| Crystal | Symmetry | Functional | Mean sound speed [km/s] |
|---|---|---|---|
| BaLa3TaAu2O12 | P312 | ML-r2SCAN | 2.61 |
| monoclinic Y3Zn2In4 | C2/m | ML-r2SCAN | 2.89 |
| MnRbI4 | P-1 | ML-r²SCAN+U | 1.22 |
| tetragonal RaCaF4 | P4/mmm | ML-r2SCAN | 2.55 |
| trigonal Pt3CuZn2 | P-3m1 | ML-r2SCAN | 2.25 |
| orthorhombic WMo2Si6 | C222 | ML-r2SCAN | 5.30 |
| MgNb3Zn4 | Pmmm | ML-r2SCAN | 3.07 |
| monoclinic PdAu2Sn4 | C2/m | ML-r2SCAN | 1.90 |
| Ca2CoRh3Si4 | P-4m2 | ML-r2SCAN | 3.68 |
| rhombohedral Zr8Al12VFe3 | R-3 | ML-r2SCAN | 4.41 |
| tetragonal LaNiGa5 | P4/mmm | ML-r2SCAN | 2.87 |
| orthorhombic Y2RhAu3 | Pmm2 | ML-r2SCAN | 1.55 |
| Sr3Mn8Al | Cm | ML-r2SCAN | 2.74 |
| monoclinic Cu2Ca2As3S | C2 | ML-r²SCAN+rVV10 | 2.84 |
| hexagonal Zr3Ni2IrGa3 | P-62m | ML-r2SCAN | 3.11 |
| cubic NbMnCoCu | F-43m | ML-r2SCAN | 3.21 |
| tetragonal NiPdSn | P4/nmm | ML-r2SCAN | 2.08 |
| cubic Cr2SiS4 | Fd-3m | ML-r2SCAN | 3.06 |
| orthorhombic ordered Mg0.25Zn0.75 | Cmcm | ML-r2SCAN | 2.67 |
| orthorhombic LaPtAuSi | Pmmm | ML-r2SCAN | 1.89 |
| Y2Sc2BiP | I4mm | ML-r2SCAN | 3.14 |
| monoclinic C2H8Br2N4NiS2 | Cc | ML-r²SCAN+rVV10 | 1.85 |
| monoclinic LaAu2Al3 | C2/m | ML-r2SCAN | 2.66 |
| orthorhombic Fe2Sb5Te5W2 | Amm2 | ML-r2SCAN | 2.50 |